| crystal | symmetry | method | formation energy per atom [eV atom⁻¹] |
|---|---|---|---|
| MgGa<sub>5</sub>Al | P4/mmm | ML-DFT (r2SCAN) | 0.04 |